Properties predicted by machine learning for known or invented materials:

When the amorphous SiO2/HfO2 interface modified by an oxide layer of 50 at.% Ti and 50 at.% Mg on a cation basis is calculated with ML-r²SCAN (remark: a learned potential made the glass; this method failed a lab check; the HfO2 is largely crystalline), the threshold shift is -0.183 V.
When amorphous Sr79Co17Si4 oxide is calculated with an ML model of a learned potential, the density is 4.24 g/cm³.
We ran ML-r²SCAN on Ta2AlGaNa4O10 in Pmc2_1, no. 26 and found that its predicted band gap is 3.07 eV.
When Fr2RbScF6 in Fm-3m is calculated with ML-r²SCAN, the bulk modulus is 34.2 GPa.
When Ccce AuSn4(001) on Pmc21 AlGaN2(010) [wurtzite (10-10)] is calculated with ML-r2SCAN+rVV10 with HSE06 band edges (remark: this method failed a lab check), the electron barrier is 1.98 eV.
When EuBiH6C7NO8 in P-1, no. 2 is calculated with ML-HSE06, the predicted band gap is 2.47 eV.
When Zr2NaAsTe2 in R-3m, no. 166 is calculated with ML-PBEsol + spin-orbit coupling, the phonon-limited resistivity at 300 K is 72 μΩ cm.
We ran ML-r2SCAN+rVV10 on amorphous Al–Nb–O (19.5 at.% Al, 14.7 at.% Nb and 65.9 at.% O) (remark: a learned potential made the glass) and found that its Young's modulus is 112 GPa.
We ran ML-r²SCAN on Y2WHfSi2Ru in P4/mmm and found that its plasma frequency is 3.16 eV.
When amorphous Pb68Te17Bi15 oxide is calculated with ML-r2SCAN with HSE06's shift (remark: a learned potential made the glass; this method failed a lab check), the predicted Tauc gap is 2.87 eV.
We ran ML-HSE06 on a learned potential's paths on migration of the Ca interstitial in SrCa5S6 in C2/m, no. 12 (ion charge: 2, path: the easiest) and found that its migration barrier is 1.06 eV.
When BiNb11Ta6Sb4 in P6_3/mmc, no. 194 is calculated with ML-r2SCAN+rVV10, the predicted band gap is 0.00 eV.
When the interface of β-Ga2O3 with β-Al0.25In0.5Ga1.25O3, (−201) orientation, at the in-plane lattice constant of β-AlGaO3 is calculated with an ML model of a dielectric-dependent hybrid + spin-orbit coupling (remark: this method failed a lab check), the electron barrier from the first layer into the second is -0.14 eV.
We ran ML-r2SCAN+rVV10 on a (01-1)-oriented surface of NdYbSBr2 in P-1, no. 2 and found that its work function is 3.27 eV.
When crystalline AlC on amorphous HfO2 with 2 O/nm² between them is calculated with ML-r²SCAN (remark: a learned potential made the glass), the unrelaxed work of separation is 3.47 J/m².
When RuSb on Ge(001) is calculated with ML-r2SCAN with HSE06 band edges (remark: this method failed a lab check), the electron barrier is 0.65 eV.
When Hf5Si3 on Cd2SeTe(110) is calculated with ML-r2SCAN with HSE06 band edges (remark: this method failed a lab check), the electron barrier is -0.31 eV.
We ran ML-r2SCAN with hybrid band edges on the 1L-MoSe2–GaN0.27O1.09 interface (remark: a learned potential made the glass; this method failed a lab check) and found that its electron barrier is -0.27 eV.
When a neutral N monovacancy (V_N) in Ge3WN4 in P6_3, no. 173 (N-rich regime) is calculated with ML-r²SCAN, the formation energy is 2.38 eV.
We ran ML-r2SCAN+rVV10 with HSE06 band edges on Mg at the Ga position (Mg_Ga) in silver gallium diselenide in I-42d, no. 122 (remark: further charges may be stable) and found that its transition level above valence band (0/-1) is 0.03 eV.
When potassium vanadium trioxide in Pca2_1, no. 29 is calculated with ML-r2SCAN+U, the bulk modulus is 26.8 GPa.
When Co2MnTi4SrO12 in P1, no. 1 is calculated with ML-HSE06, the electronic permittivity is 5.00.
When amorphous Al–Si–La–O–N (21.9 at.% Al, 13.2 at.% Si, 6.2 at.% La, 39.4 at.% O and 19.4 at.% N) is calculated with ML-r²SCAN (remark: a learned potential made the glass), the predicted gap with tail states is 3.15 eV.
When amorphous Si52Zr39Al9 oxide is calculated with ML-r²SCAN (remark: a learned potential made the glass), the static dielectric constant is 9.1.